- MgZnPdF₆ (P3̄1c), Mg–Zn antisite pair, charge: 0: ML-DFT-r2SCAN energy to exchange two nearby atoms 0.04 eV
- RuBe2Si (P4/mmm): ML-DFT-r2SCAN estimated band gap 0.00 eV
- ZnN₉Sn (P2₁/c), (011) surface plane: ML-r2SCAN+rVV10 surface energy 0.24 J/m2
- silicon lanthanum oxynitride glass (Si₀.₈₇La₀.₁₃O₁.₄₅₆N₀.₃₂): ML-DFT-HSE06 (remark: a learned potential made the glass) estimated gap with tail states 4.73 eV
- HoAl (Pm3̄m), (110) surface plane: ML-DFT-r2SCAN work function 3.58 eV
- Sn₀.₃₉Zn₀.₂₈In₀.₂₆Al₀.₀₇O₁.₅₆ glass: ML-r2SCAN+rVV10 (remark: a learned potential made the glass) density 6.29 g/cm³
- Sc₂PdGe₃ (Cm): ML-DFT-r2SCAN phonon-limited resistivity at 300 K 58 μΩ cm
- Fe₅Zn₂₂ (Fdd2): ML-DFT-r2SCAN bulk modulus 106 GPa
- BaY₂Ag₃ (P4/mmm): ML-DFT-r2SCAN estimated band gap 0.00 eV
- PdTe₂/single-layer GaTe contact: ML-r2SCAN+rVV10 unrelaxed work of separation 0.26 J/m²
- In2TiO5 (Pnma), (210) surface, from the bulk band edges: ML-DFT-HSE06 ionization energy 7.97 eV
- amorphous Si71La20Ta9 oxide: ML-DFT-r2SCAN (remark: a learned potential made the glass) formation energy -3.08 eV/atom
- In₀.₀₆₂₅Ga₀.₉₃₇₅As₀.₆₈₇₅Sb₀.₃₁₂₅/In₀.₆₂₅Al₀.₃₇₅As₀.₄₃₇₅P₀.₅₆₂₅ heterojunction, strained to InP (110): ML-HSE06 + SOC (remark: this method failed a lab check) electron barrier from the first layer into the second 0.28 eV
- La2FeSi2 (C2/m), neutral Fe vacancy, Fe-rich: ML-DFT-r2SCAN defect formation energy 0.70 eV
- Ti-terminated tetragonal perovskite-structured PbTiO₃(100)/Ta(110) interface: ML-r2SCAN+rVV10 with HSE06 band edges electron barrier 0.29 eV
- a-Ti₀.₉Ca₀.₁O₁.₉ gate dielectric on GaN: ML-r2SCAN with hybrid band edges (remark: a learned potential made the glass; this method failed a lab check) electron barrier 0.72 eV